Estimates for ideal, clean interfaces

LaZn5(0001) (P6/mmm) on an iridium(100) (Fm-3m) substrate by estimated r²SCAN+rVV10 => work of separation per unit area 4.7 J m-2